1. V₁₂RhGe₃ [Pmmm, No. 47], pair of Rh_Ge and Ge_Rh antisite defects, charge: 0: ML-r²SCAN site-exchange energy for two neighboring atoms 0.4 eV
2. MgSiO3 [R-3], Si and Mg on each other's sites, charge: 0: ML-r²SCAN site-exchange energy for two neighboring atoms 4.3 eV
3. Th₅CdGe₄ [R3m, No. 160], pair of Ge_Cd and Cd_Ge antisite defects, charge: 0: ML-r²SCAN site-exchange energy for two neighboring atoms 0.2 eV
4. Ti3GeC2 [P63/mmc], Ge and Ti on each other's sites, charge: 0: ML-r²SCAN site-exchange energy for two neighboring atoms 4.9 eV
5. CdPt5P [P4/mmm], Cd and Pt on each other's sites, charge: 0: ML-r²SCAN site-exchange energy for two neighboring atoms 1.7 eV
6. CrP [P2₁3, No. 198], pair of Cr_P and P_Cr antisite defects, charge: 0: ML-r²SCAN site-exchange energy for two neighboring atoms 4.5 eV
7. CaIn2ZrO6 [R3], In and Ca on each other's sites, charge: 0: ML-r²SCAN site-exchange energy for two neighboring atoms 0.3 eV
8. Pt3Te2 [Cmcm], Pt and Te on each other's sites, charge: 0: ML-r²SCAN site-exchange energy for two neighboring atoms 2.2 eV
9. HfSnSe [P4/nmm], Hf and Sn on each other's sites, charge: 0: ML-r²SCAN site-exchange energy for two neighboring atoms 3.2 eV
10. La6TiO12 [R-3], Ti and La on each other's sites, charge: 0: ML-r²SCAN site-exchange energy for two neighboring atoms 1.4 eV
11. KGdCu₂P₂ [P-3m1, No. 164], pair of K_Cu and Cu_K antisite defects, charge: 0: ML-r²SCAN site-exchange energy for two neighboring atoms 4.1 eV
12. YTa₇O₁₉ [P-6c2, No. 188], pair of Ta_Y and Y_Ta antisite defects, charge: 0: ML-r²SCAN site-exchange energy for two neighboring atoms 2.4 eV
13. K3AsO3 [P213], As and K on each other's sites, charge: 0: ML-r²SCAN site-exchange energy for two neighboring atoms 3.4 eV
14. Ga<sub>8</sub>Pd<sub>3</sub>Ce [R-3m], Ce–Pd antisite pair, charge: 0: ML-r²SCAN site-exchange energy for two neighboring atoms 2.5 eV
15. Ru₂Zn₃ [I4/mmm, No. 139], pair of Zn_Ru and Ru_Zn antisite defects, charge: 0: ML-r²SCAN site-exchange energy for two neighboring atoms 0.4 eV
16. C₁₆H₂₆B₂N₂O₈ [P1, No. 1], pair of B_C and C_B antisite defects, charge: 0: ML-r²SCAN site-exchange energy for two neighboring atoms 0.9 eV
17. InAs [F-43m, No. 216], pair of As_In and In_As antisite defects, charge: 0: ML-r2SCAN+rVV10 site-exchange energy for two neighboring atoms 2.9 eV
18. YAg₂Pd [Pnma, No. 62], pair of Ag_Pd and Pd_Ag antisite defects, charge: 0: ML-r²SCAN site-exchange energy for two neighboring atoms 0.3 eV
19. SbRhSi [Pnma], Rh and Sb on each other's sites, charge: 0: ML-r²SCAN site-exchange energy for two neighboring atoms 3.3 eV
20. Co₄GeAs₃ [Pm, No. 6], pair of Co_Ge and Ge_Co antisite defects, charge: 0: ML-r²SCAN site-exchange energy for two neighboring atoms 2.6 eV
21. GdCu3Al2 [Cmmm], Al and Cu on each other's sites, charge: 0: ML-r²SCAN site-exchange energy for two neighboring atoms 0.6 eV
22. Ti₃W [Fm-3m, No. 225], pair of Ti_W and W_Ti antisite defects, charge: 0: ML-r²SCAN site-exchange energy for two neighboring atoms -0.2 eV
23. AgZnF₆ [P-1, No. 2], pair of Ag_Zn and Zn_Ag antisite defects, charge: 0: ML-r²SCAN site-exchange energy for two neighboring atoms 0.8 eV
24. ordered Ca₁.₅Ba₁.₅UO₆ [Ia-3d, No. 230], pair of Ca_Ba and Ba_Ca antisite defects, charge: 0: ML-r²SCAN site-exchange energy for two neighboring atoms 0.8 eV
25. IrGa₄ [I4₁/acd, No. 142], pair of Ir_Ga and Ga_Ir antisite defects, charge: 0: ML-r²SCAN site-exchange energy for two neighboring atoms 1.6 eV
26. CaPtSb [F-43m, No. 216], pair of Sb_Ca and Ca_Sb antisite defects, charge: 0: ML-r²SCAN site-exchange energy for two neighboring atoms 2.6 eV
27. PrSbAl₄ [Cmcm, No. 63], pair of Al_Sb and Sb_Al antisite defects, charge: 0: ML-r²SCAN site-exchange energy for two neighboring atoms 0.8 eV
28. Sr₂MgGe₂OS₆ [P-42₁m, No. 113], pair of Ge_Mg and Mg_Ge antisite defects, charge: 0: ML-r²SCAN site-exchange energy for two neighboring atoms 1.8 eV
29. FrBe2(BO3)F2 [R-3c], B and Be on each other's sites, charge: 0: ML-r²SCAN site-exchange energy for two neighboring atoms 1.6 eV
30. RbCdAs [P213], Cd and Rb on each other's sites, charge: 0: ML-r²SCAN site-exchange energy for two neighboring atoms 1.9 eV
31. Ca₂VWO₆ [P2₁/c, No. 14], pair of W_Ca and Ca_W antisite defects, charge: 0: ML-r²SCAN site-exchange energy for two neighboring atoms 3.9 eV
32. BaCuHgF₆ [C2, No. 5], pair of Ba_Hg and Hg_Ba antisite defects, charge: 0: ML-r²SCAN site-exchange energy for two neighboring atoms 1.0 eV